Neural-network predictions for real and hypothetical materials

[ML-PBEsol + spin-orbit coupling] MoTe in Pnma: electrical resistivity at 300 K = 117 μΩ cm
[ML-r2SCAN+rVV10] La2PICl2 in C2/m, #12: effective mass of holes = 2.1 m_e